Machine-learning estimates, not calculations

Calculations on the nearest-neighbour pair of one Ti atom in place of a host Hf atom and substitutional Ta on the Hf site in monoclinic HfO2 with estimated HSE06 (remark: shallow levels aren't counted) yield a ε(+1/0) above the valence band maximum of 3.48 eV.